A fitted model's guesses for known or invented materials (not simulated directly):

According to ML-r2SCAN and HSE06, monoclinic KNd2WO6 (P21/c, No. 14) has a static dielectric constant of 19.5. According to ML-r2SCANh, orthorhombic Ca3AlN3 (Cmce, No. 64) has a static dielectric constant of 16.7. At the ML-r²SCAN level, orthorhombic CuB2C2 (Pnnm, No. 58) shows a static dielectric constant of 11.7. According to ML-r²SCAN, orthorhombic CaBi2(O2)(PO4)2 (Fdd2, No. 43) has a static dielectric constant of 20.4. At the ML-PBEsol+U level, rhombohedral PdSnF6 (R-3, No. 148) shows a static dielectric constant of 5.29. According to ML-r²SCAN, orthorhombic SrO2 (Pnma, No. 62) has a static dielectric constant of 10.8. According to ML-r2SCAN and HSE06, Gd3BiO7 (P-1) has a static dielectric constant of 20.8. At the ML-r²SCAN level, filled skutterudite ThOs4As12 shows a static dielectric constant of 55.7. According to ML-r2SCAN+U and HSE06, orthorhombic Li2ZnSiO4 (Pna21, No. 33) has a static dielectric constant of 6.16. At the ML-r²SCAN level, tetragonal YZn2Ag5P2O11 (P42mc, No. 105) shows a static dielectric constant of 11.2. At the ML-r²SCAN level, triclinic CuSeO4·H2O (P-1, No. 2) shows a static dielectric constant of 6.8. At the ML-HSEsol level, CdLaSiAs3 (C2221) shows a static dielectric constant of 19.9. According to ML-HSE06, triclinic Zr7TiNb8O24P8 (P1, No. 1) has a static dielectric constant of 21.1. According to ML-r2SCAN+U and HSE06, triclinic YTiTeIrO6 (P1, No. 1) has a static dielectric constant of 19.8. According to ML-r2SCANh, BeCdSi2P4 (I-4) has a static dielectric constant of 10.6. At the ML-r2SCAN and r2SCAN+rVV10 level, monoclinic Te5S4O5 (P21/c, No. 14) shows a static dielectric constant of 25.1.